Estimates for ideal, clean interfaces

estimated r2SCAN+rVV10 run on cubic CuI(100) on SnF3(100) finished: work of separation (WoS) = 0.39 J/m2
estimated r2SCAN+rVV10 run on Ta2AlC(0001) on ZrAl3(101) finished: work of separation (WoS) = 4.08 J/m2
estimated r2SCAN+rVV10 run on Fe(110) on ilmenite-type CaSnO3(01-12) (remark: this method failed a lab check: work of separation) finished: work of separation (WoS) = 1.83 J/m2
estimated r2SCAN+rVV10 run on Cd(0001) on BeSe(100) (remark: this method failed a lab check: work of separation) finished: work of separation (WoS) = 0.49 J/m2
estimated r2SCAN+rVV10 run on P4mm BaTiO3(100) on P42/mnm MnF2(100) finished: work of separation (WoS) = 0.85 J/m2
estimated r2SCAN+rVV10 run on P63/mmc Lu(0001) on Pm-3m Na3OCl(110) (remark: this method failed a lab check: work of separation) finished: work of separation (WoS) = 1.23 J/m2
estimated r2SCAN+rVV10 run on I4/mmm In(110) on P-3m1 BaMg2Sb2(10-11) (remark: this method failed a lab check: work of separation) finished: work of separation (WoS) = 0.63 J/m2
estimated r2SCAN+rVV10 run on Pt2Ge(10-11) on Ba2ZnAs2(010) (remark: this method failed a lab check: work of separation) finished: work of separation (WoS) = 1.75 J/m2
estimated r2SCAN+rVV10 run on I4/mmm ZrH2(101) on P42/mnm MgH2(101) (remark: this method failed a lab check: work of separation) finished: work of separation (WoS) = 1.43 J/m2
estimated r2SCAN+rVV10 run on Na(110) on YMg(110) finished: work of separation (WoS) = 0.83 J/m2
estimated r2SCAN+rVV10 run on Ni(110) on Ag5SbS4(110) (remark: this method failed a lab check: work of separation) finished: work of separation (WoS) = 2.46 J/m2
estimated r2SCAN+rVV10 run on NdBO3(100) on LaN(100) finished: work of separation (WoS) = 1.02 J/m2
estimated r2SCAN+rVV10 run on LiPd(10-10) on RuO2(101) finished: work of separation (WoS) = 2.31 J/m2
estimated r2SCAN+rVV10 run on K3Bi(10-10) on SrMg2Sb2(0001) finished: work of separation (WoS) = 0.47 J/m2
estimated r2SCAN+rVV10 run on P4/mmm NbRu(101) on Im-3m V(111) finished: work of separation (WoS) = 4.74 J/m2
estimated r2SCAN+rVV10 run on LaZn(100) on KPrS2(0001) (remark: this method failed a lab check: work of separation) finished: work of separation (WoS) = 0.38 J/m2